a Ca5Ag3/6H-SiC(0001) stack was studied in ML-DFT (r2SCAN), where its interfacial energy γ equals 1.43 J m-2.
Within ML-r2SCAN+rVV10 with HSE06 band edges, rhombohedral RbLuS2(0001) on a monoclinic BiSe2(100) substrate is found to have a valence-band offset (RbLuS2 minus BiSe2) of 0.56 eV.
Within ML-r2SCAN+U and HSE06, rhombohedral BaCuCr2O8 [No. 148] is found to have an ε_∞ of 4.00.
monoclinic K2HfSnS4 [No. 10] was studied in ML-hybrid DFT (HSE06), where its estimated E_gap equals 0.66 eV.
rhombohedral ScAgSeO [No. 166] was studied in ML-DFT (r2SCAN), where its m_h* equals 0.82 m₀.
Within ML-DD-RSH-CAM, substitutional Sn on the Cd site (Sn(Cd)) in orthorhombic copper cadmium germanium sulfide [No. 31] (remark: further charges may be stable) is found to have a trap level E_t − E_v (+/0) of 1.10 eV.
Within ML-DFT (r2SCAN), Ta2Co on Si(110), with segregated Be is found to have an interfacial energy γ of 0.31 J m-2.
Cs2Po(OH)6 [R-3] was studied in ML-DFT (r2SCAN), where its m_h* equals 2.67 m₀.
Within ML-DFT (r2SCAN), a-Ca0.68La0.04Mg0.03Si0.25 (remark: a learned potential made the glass; the modulus is about 15% above a fully relaxed glass's) is found to have an elastic modulus of 28.6 GPa.
cubic MgZrNiZn [No. 216] was studied in ML-DFT (PBEsol), where its electron-phonon resistivity at 300 K equals 36.2 μΩ cm.
triclinic GeTa2W2O10 [No. 1] was studied in ML-r2SCAN+U, where its average electron effective mass equals 1.77 m₀.
Within ML-DFT (r2SCAN), Mo alloyed with Nb (T = 600 K) is found to have a GB segregation free energy of -0.13 eV.
trigonal SrAsS3 [No. 157] was studied in ML-hybrid DFT (HSE06), where its estimated E_gap equals 2.21 eV.
Within ML-DFT (r2SCAN), monoclinic Al13CuGe2Pt6 [No. 12] is found to have a formation energy per atom of -0.73 eV atom⁻¹.
Within ML-DFT (r2SCAN), orthorhombic lithium trisilicate(010) [No. 57] (from the bulk band edges) is found to have an ionization energy of 7.22 eV.
monoclinic platinum digermanide [No. 14] was studied in ML-DFT (r2SCAN) (remark: without LO-TO splitting), where its maximum zone-center phonon frequency (no LO-TO splitting) equals 239 1/cm.
Within ML-DFT (r2SCAN), trigonal HfSiAs [No. 164] is found to have an electron-phonon resistivity at 300 K of 33.0 μΩ cm.
Within ML-DFT (r2SCAN), C11H16O8 [P21] is found to have an orientation-averaged linear expansion coefficient α(300 K) of 23.1 ×10⁻⁶ K⁻¹.
Within ML-r2SCAN+rVV10 with HSE06 band edges, monolayer MoSi2N4 on a TiTe2 electrode (remark: this method failed a lab check) is found to have an electron injection barrier of 1.36 eV.
Within ML-r2SCAN and HSE06, trigonal Sc4AlNi2B7O20 [No. 156] is found to have an ε_∞ of 3.41.
Within ML-r2SCAN+rVV10, monolayer MoSSe (S side down) on a Ti(11-20) electrode is found to have an unrelaxed separation energy per unit area of 5.00 J m-2.
monoclinic NbSbO5 [No. 9] was studied in ML-r2SCANh, where its ε_∞ equals 4.33.
A Na interstitial (Na(i)) in orthorhombic barium zirconium trisulfide [No. 62] (at the allowed chemical potentials that minimize its formation energy) was studied in ML-r2SCAN+rVV10 with HSE06 band edges (remark: further charges may be stable), where its energy of defect formation with the Fermi level at the gap centre equals 0.24 eV.
monoclinic Ca4SiN4(010) [No. 14] (from the bulk band edges) was studied in ML-DFT (r2SCAN), where its ionization energy equals 2.84 eV.
trigonal NaNd2BTe5 [No. 156] was studied in ML-r2SCAN, without spin-orbit coupling, over all directions, where its average electron effective mass equals 0.52 m₀.
YInSe3 [Pnma] was studied in ML-r2SCANh, where its estimated E_gap equals 1.86 eV.
Within ML-r2SCAN with HSE06 band edges, substitutional Cu on the Zn site (Cu(Zn)) in monoclinic ZnAu2F8 [No. 14] (at the allowed chemical potentials that minimize its formation energy) (remark: further charges may be stable) is found to have an energy of defect formation with the Fermi level at the gap centre of -0.03 eV.
The (103) surface of KIr3O6 [Pnnm] was studied in ML-DFT (r2SCAN), where its E_vac − E_F equals 4.55 eV.
hexagonal La5ThZnNiSn4 [No. 193] was studied in ML-DFT (r2SCAN), where its modulus of rigidity equals 30.3 GPa.
Within an ML model of a learned potential, glassy Ge0.33As0.09S0.58 is found to have a volumetric mass density of 3.04 g/cc.
A neutral Pb vacancy (V(Pb)) in tetragonal strontium orthoplumbate [No. 139] (Pb-rich conditions) was studied in ML-DFT (r2SCAN), where its E_form equals 6.51 eV.
Within an ML model of the study of adsorption in HSE06+D4 (starting from r2SCAN's structures), tetragonal Zr2SiAs3(112) [No. 115] is found to have an energy change on oxygen adsorption using the HSE06 hybrid functional with Grimme's D4 dispersion of -1.19 eV.